Br5 Cr1 Pt1 (space group C2/c) by ML-r²SCAN+rVV10 => crystal binding energy relative to isolated atoms 3.06 eV/atom
Cu1 La3 O1 (space group Pnma) by ML-r2SCAN meta-GGA => imaginary part of the dielectric constant due to interband transitions at 3 eV 6.03